Estimated by a model fitted to DFT

monoclinic HfO2, Re replacing a Hf atom paired with Si in place of one Hf atom
functional: ML-HSE06
remark: shallow levels aren't counted
transition level for -2/-3 relative to the VBM: 5.29 eV

α-quartz SiO2 [P3221], C on O's site next to a vacancy of Si
functional: ML-estimated HSE06
remark: shallow levels aren't counted
energy of the 0/-1 transition above the valence band top: 4.58 eV

4H-SiC, vanadium substitutional on C adjacent to a Sn substitutional on Si
functional: ML-HSE06
remark: shallow levels aren't counted
(2+/+) defect level above the top of the valence band: 0.38 eV

θ-Al2O3, nearest-neighbor pair of substitutional selenium on the oxygen sublattice and a nickel atom occupying an aluminum site
functional: ML-predicted HSE06
remark: shallow levels aren't counted
E(0/-1) − E_VBM: 2.46 eV

wurtzite BeO, complex of fluorine on the oxygen site and substitutional tungsten on the beryllium sublattice
functional: estimated HSE06
remark: shallow levels aren't counted
-1/-2 level, VBM-referenced: 8.21 eV

zinc-blende GaP, first-neighbour pair formed by substitutional Se on the P site and substitutional Ag on the Ga site
functional: estimated HSE06
remark: shallow levels aren't counted
ε(0/-1) referenced to the valence band edge: 0.47 eV

zincite (ZnO), single Zn interstitial and Nb on the Zn sublattice on neighbouring sites
functional: ML-HSE06
remark: shallow levels aren't counted
transition level above valence band (+5/+4): 0.86 eV

cubic Sc2O3, substitutional B on the Sc sublattice paired with a Fe_i interstitial
functional: ML-HSE06
remark: shallow levels aren't counted
ε(+3/+2) − E_V: 1.58 eV

bixbyite Y2O3, F substituting for O with the W-on-Y substitution as its nearest neighbour
functional: ML-HSE06
remark: shallow levels aren't counted
thermodynamic charge transition level (-1/-2) from the valence band: 5.23 eV

β-Si3N4, Fe at a Si site next to an Y_Si substitution
functional: estimated HSE06
remark: shallow levels aren't counted
position of the -1/-2 level above the VBM: 2.03 eV

cubic BN, one O atom in place of a host N atom paired with La occupying one B site at nearest-neighbour distance
functional: estimated HSE06
remark: shallow levels aren't counted
E(0/-1) − E_VBM: 4.85 eV

rutile GeO2, Ca on Ge's site next to Zr on Ge's site
functional: ML-predicted HSE06
remark: shallow levels aren't counted
(+2/+1) level measured from the valence band maximum: 0.03 eV